Rough figures, taken from calculations and perturbed at random

[approximate HSE06] anatase TiO2, F substituting for O and a single F atom replacing O side by side: binding energy (positive if they attract) (Fermi level at the conduction band's bottom) = 0.12 eV
[approximate HSE06] diamond-cubic Ge, Li interstitial and Sn at a site normally held by Ge on neighbouring sites: charge-neutral pair binding energy = 0.2 eV
[approximate r2SCAN] Ti, Mn_Ti with a neighbouring V_Ti, hcp: migration barrier (within the (0 0 1) plane) = 1.02 eV
[approximate HSE06] wurtzite GaN, H interstitial beside B at a Ga site: binding energy when E_F lies at the valence band's top = 1.73 eV